Learned estimates of DFT results for materials that may not exist (not simulated directly):

ML-r²SCAN run on Ba5TiS6 in C2/m, No. 12 finished: unscreened Drude plasma energy = 1.25 eV